README: all listed values are machine-learned estimates of what the stated method would give and should not be cited as calculations or measurements. Some random noise has been added.

In the ML-predicted hybrid DFT (HSE06) description of a defect pair of substitutional tantalum and substitutional ruthenium in α-Ge, the Eb for neutral defects (> 0 is attractive) is about 2.1 eV.
What does ML-predicted hybrid DFT (HSE06) give for the sequential binding energy (energy with which the preformed neutral cluster holds one further neutral interstitial) of the B interstitial held at the PV cluster in diamond cubic Si (Fd-3m)? 6.5 eV.
ML-predicted hybrid DFT (HSE06) predicts the E_bind (energy released on pairing) for neutral defects for As on Si's site next to Y on Si's site in diamond cubic Si (Fd-3m) to be 2.31 eV.
[ML-predicted hybrid DFT (HSE06)] The binding energy of the complex (> 0 is attractive) for neutral pair from neutral constituents for a complex of a silicon monovacancy and a vanadium interstitial in zinc blende Si0.5Ge0.5 (F-43m, an ordered alloy) is 2.81 eV.
The ML-predicted hybrid DFT (HSE06) data give the complex binding energy (energy cost of separating the pair) for neutral pair from neutral constituents for Au on Si's site next to interstitial Zn in zinc-blende SiGe (F-43m, an ordered alloy) as 1.75 eV.
According to ML-predicted hybrid DFT (HSE06), the complex binding energy for neutral pair from neutral constituents (energy released on pairing) for the Fe_Si-Agᵢ complex in zinc-blende Si₀.₅Ge₀.₅ (F-43m, long-range-ordered alloy) equals 2.0 eV.
Going by ML-predicted hybrid DFT (HSE06), the association energy (neutral defects, energy cost of separating the pair) for a substitutional S impurity neighboring a substitutional Nb impurity (S<sub>Si</sub>–Nb<sub>Si</sub>) in Si-I should be 1.71 eV.
In this work, the complex binding energy (neutral defects, positive means attraction) for the complex formed by Ni at the Ge position and In at the Ge position in zinc-blende Si0.5Ge0.5 (atomically ordered alloy) at the ML-predicted hybrid DFT (HSE06) level is 0.46 eV.
Method: ML-predicted hybrid DFT (HSE06); property: binding energy (positive if they attract) (between neutral defects); structure: the Ba(Si)-C(i) associate in Si; value: 2.2 eV.
The value we adopt for the ML-predicted hybrid DFT (HSE06) E_bind (positive = bound) for neutral defects of the aluminum-scandium pair (AlSi–ScSi) in zinc-blende Si0.5Ge0.5 (an ordered alloy) is 0.3 eV.
Result for a single Fe interstitial bound to the vacancy-dopant cluster BV in diamond cubic silicon, ML-predicted hybrid DFT (HSE06) level, neutral-interstitial binding energy: 4.2 eV.
The association energy (neutral defects, positive means attraction) obtained with ML-predicted hybrid DFT (HSE06) for the La–Cu complex (La_Ge–Cu_Ge) in zincblende Si0.5Ge0.5 (ordered arrangement of the alloy atoms) is 1.35 eV.
Estimated binding energy for neutral pair from neutral constituents (positive means attraction) for a P–In defect pair (P_Ge–In_Ge) in diamond-cubic Ge (Fd-3m) (ML-predicted hybrid DFT (HSE06)): about 1.3 eV.
